Estimates, from a fitted model

ML-estimated bulk modulus (La2Mo): 46.7 GPa
ML-estimated band gap (K0.3Rb0.7N3): 5.60 eV